# Values estimated by a neural network for materials that may not exist (not calculations)

According to ML-r2SCAN+rVV10 with HSE06 band edges, a TiS$_2$ contact to monolayer WSSe (Se side down) (remark: this method failed a lab check) has an n-type Schottky barrier height of 2.02 eV.